ML estimates for real and hypothetical materials

With ML-r2SCAN+rVV10, we obtain for amorphous Ti63Ta37 oxide (remark: a learned potential made the glass) a density of 5.6 g/cm^3.
With ML-r2SCAN+rVV10, we obtain for non-crystalline Al32.8Si7.2O52.8N7.2 (remark: a learned potential made the glass) a density of 3.0 g/cm^3.
Calculations on amorphous Ge58Te42 with ML-r2SCAN+rVV10 (remark: a learned potential made the glass) yield a density of 5.5 g/cm^3.
With ML-r²SCAN, we obtain for amorphous W59N34B7 (remark: a learned potential made the glass) a density of 15.1 g/cm^3.
With ML-r2SCAN+rVV10, we obtain for non-crystalline Se-Si-Te (12 at.% Si and 5 at.% Te, balance Se) (remark: a learned potential made the glass) a density of 4.0 g/cm^3.
With ML-r2SCAN+rVV10, we obtain for non-crystalline Sb-Se-Ge (36 at.% Se and 15 at.% Ge, balance Sb) (remark: a learned potential made the glass) a density of 5.5 g/cm^3.
Calculations on non-crystalline Te-Ge-Si (30 at.% Ge and 27 at.% Si, balance Te) with ML-r2SCAN+rVV10 (remark: a learned potential made the glass) yield a density of 4.7 g/cm^3.
Calculations on non-crystalline zirconium tantalum germanium oxide (Zr0.42Ta0.33Ge0.25O2.165) with ML-r2SCAN+rVV10 (remark: a learned potential made the glass) yield a density of 6.0 g/cm^3.
With ML-r2SCAN+rVV10, we obtain for amorphous B86Cu9La5 oxide (remark: a learned potential made the glass) a density of 2.5 g/cm^3.
Calculations on non-crystalline Ta-Si-Al-O (cation ratio Ta:Si:Al = 84:11:5) with ML-r2SCAN+rVV10 (remark: a learned potential made the glass) yield a density of 6.7 g/cm^3.
With ML-r²SCAN, we obtain for a-W-Ni-B-Ca (21 at.% Ni, 13 at.% B and 11 at.% Ca, balance W) (remark: a learned potential made the glass) a density of 13.0 g/cm^3.
With ML-r2SCAN+rVV10, we obtain for non-crystalline magnesium zirconium tantalum oxide (Mg0.44Zr0.35Ta0.21O1.665) (remark: a learned potential made the glass) a density of 5.5 g/cm^3.